ScZr₂Th in No. 123 by ML-r2SCAN → reflectance (550 nm) 61 %
KCeAgSe3 in Pnnm by ML-HSE06 → predicted least direct gap 1.5 eV
Ba5In6Si3Ag3Ir4 in I4mm by ML-r2SCAN → interband ε2 (1.25 eV) 24
Ta₄Ga₂C₃ in No. 194 by ML-r2SCAN → hydrostatic bulk modulus 223 GPa